1. Cu$_{3}$MgY$_{2}$ (P6$_{3}$/mmc, No. 194): ML-r2SCAN absorptive part ε$_{2}$ of the interband dielectric function averaged from 800 to 2500 nm 45.2
2. Ca$_{5}$Rh$_{4}$Y$_{2}$ (Fmmm, No. 69): ML-r2SCAN absorptive part ε$_{2}$ of the interband dielectric function averaged from 800 to 2500 nm 29.5
3. AuZn$_{3}$N (P4$_{1}$2$_{1}$2, No. 92): ML-r2SCAN absorptive part ε$_{2}$ of the interband dielectric function averaged from 800 to 2500 nm 23.6
4. Ti$_{2}$Zr$_{5}$ (C2/c, No. 15): ML-r2SCAN absorptive part ε$_{2}$ of the interband dielectric function averaged from 800 to 2500 nm 52.1